Estimates, from a fitted model

# ML-estimated lattice constant c [Å]; ML-estimated bulk modulus [gigapascals]; ML-estimated ΔH_f [eV/atom]; ML-estimated Young modulus [GPa]; ML-estimated modulus of rigidity [gigapascals]
CeGa10Hf2 (I4/mmm) 11.93 90 -0.46 142 56
Nb0.94Hf0.06As (I4_1md) 12.02 180 -0.75 230 92
Cs2V4I9 (P42/m) 8.00 14 -1.05 18.4 7.2
PdGaO2 (R-3m) 17.07 200 -1.47 202 77
Ti3Ni4In4 (I-42m) 4.957 130 -0.36 152 56
Ba2CaCu2(SbO4)2 (I4/mmm) 20.24 90 -2.12 115 44.8
Ti2Sb (P63/mmc) 7.29 110 -0.57 111 41.1
EuFe2Si2 (I4/mmm) 11.31 90 -0.51 163 66
ErAl2Ga4Co (R-3m) 13.53 100 -0.46 139 56
Mn3Si2 (I4/mmm) 5.77 140 -0.37 227 87
Nd3Tl8Sn4 (P63mc) 7.35 48 -0.40 45.9 16.7